Calculated results with some random noise added

According to approximate r²SCAN, Fe migration by the vacancy mechanism in YOF (R-3m) (rhombohedral, on Y's site, paired with a vacancy of Y, charge -3, unpaired electrons: 5) has an energy barrier for migration within the (0 0 1) plane of 3.27 eV.
According to approximate HSE, interstitial argon diffusion in hexagonal BN (charge state 0) has an energy barrier for migration within the (0 0 1) plane of 0.46 eV.
According to approximate r²SCAN, interstitial magnesium diffusion in fluorite-type CaF2 (charge state +2) has a 3D migration barrier of 2.11 eV.
According to approximate r²SCAN, interstitial vanadium diffusion in corundum Al2O3 (charge state +2, unpaired electrons: 3) has a migration energy barrier along the [0 0 1] direction of 3.43 eV.